Within ML-r²SCAN+rVV10, Ga19Sn14Se56S11 glass (remark: a learned potential made the glass) is found to have a Young's modulus of 27 GPa.

Hf34As33Se33 glass was studied in ML-r²SCAN+rVV10 (remark: a learned potential made the glass), where its Young's modulus equals 59 GPa.

Ge28Se22S50 glass was studied in ML-r²SCAN+rVV10 (remark: a learned potential made the glass), where its Young's modulus equals 13 GPa.

amorphous Sb34Ge14Se52 was studied in ML-r²SCAN+rVV10 (remark: a learned potential made the glass), where its Young's modulus equals 21 GPa.